| Compound | Symmetry | Case | Method | Remark | Result |
|---|---|---|---|---|---|
| Ca2ZrSnGePt | P4/mbm | neutral Ge vacancy, Ge-rich | ML-DFT (r2SCAN) | - | ΔEf 2.7 eV |
| Pnma YAlO3(001) on C2/m NbSb2(20-1) | - | - | ML-r2SCAN+rVV10 | this method failed a lab check | W_sep 0.8 J/m² |